Estimates, from a fitted model

Table. ML-estimated atomic volume [Å³].
HfTiCuO5 = 11.09
CaPr₃O = 27.5
SbH₆CN₃F₆ = 10.74
Ag₂As₄Eu₃Zn₂ (P-3m1, trigonal) = 23.1
K₃Bi₂BrO₇ = 18.85
La2MgSi2 = 25.3
BaHfSe₃ = 27.6
BaB₂Bi₂O₇ = 14.04
YbRhFe = 16.84
SnAu6As4Br6 (P213) = 26.2
C₃I₃KO₃Os = 26.2
Ba₅Pr₈Mg₄O₂₁ = 15.16
PbC₂S₂O₂ = 17.24
Ce₄Si₇ = 20.9
CuH₅C₄SO₃F₃ = 11.09
P₀.₉₂As₀.₀₈ = 20.2
V₃TaC = 12.72
GdClMoO₄ = 17.37
NaAuSe₄O₁₄ (P2₁/c, monoclinic) = 14.83
Lu₂In₃Rh = 21.8
La₃Ga₃.₀₅Al₁.₉₅SnO₁₄ = 13.07
K3Cr4AsO16 = 15.88
Pr₀.₉₆Nd₀.₀₄Si = 24.2
RbTm₂TiO₆ = 13.91